{"compound": "HfCu2TeO7", "space_group": "P212121", "method": "ML-r²SCAN", "hole mass (along c) [m_e]": 15.5}